Task: estimate the ML-r²SCAN result for the (1 0 0) face of CaScO(BO₃) [Pnma, #62].
Answer: estimated band gap energy at the crystal face 4.31 eV

Task: estimate the ML-r²SCAN result for the (0 0 1) face of MgSnAsP [I2₁2₁2₁, #24].
Answer: estimated band gap energy at the crystal face 0.91 eV